Crystal; Space group; System; Functional; Remark; Result
tetragonal GaHfTaO6; P42nm, #102; -; ML-r2SCAN shifted to the HSE06 gap; -; n_c(589 nm) 2.19
rhombohedral NaSn3SbTe5; R3m, #160; at 300 K; ML-r2SCAN+rVV10; -; heat capacity at constant volume (C_v) 1.29 MJ/(m³ K)
triclinic C13H21Cl2FP2Pd; P-1, #2; -; ML-r2SCAN+rVV10; -; electron DOS effective mass 7.0 m₀
FeNi3Au2; Cmmm; -; ML-DFT (r2SCAN); -; formation energy with SOC 0.03 eV atom⁻¹
tetragonal ordered Sb1.5As0.5Zr; I4/mmm, #139; -; ML-DFT (r2SCAN); -; estimated energy gap including spin-orbit interaction 0.00 eV
Sn(100) on top of CoSi2(111) (fluorite structure); -; -; ML-r2SCAN+rVV10; this method failed a lab check; work of adhesion W_ad (at most 2γ_metal) 1.19 J m-2
orthorhombic Sr2Ge3P2Pd4Ru; Fmmm, #69; -; ML-DFT (r2SCAN); -; interband contribution to ε_2 at 3 eV 9.5
tetragonal YGdZn2As2O2; P4mm, #99; -; ML-r2SCAN shifted to the HSE06 gap; -; estimated absorption edge offset above E_g 0.567 eV
orthorhombic RhCoP; Cmce, #64; -; ML-DFT (r2SCAN); -; ρ_0λ along the best axis 19.4 ×10⁻¹⁶ Ω m²
triclinic Na2CdGeSe4; P-1, #2; -; ML-DFT (r2SCAN); -; calculated density 4.26 g/cc
tetragonal Zr2Pt2GaBi; I-42d, #122; -; ML-DFT (r2SCAN); -; ω_LO,max 222 cm-1
monoclinic CdFe2F8; C2/m, #12; -; ML-r2SCAN+U+rVV10; -; energy offset ΔE to the next same-spin valence band 0.049 eV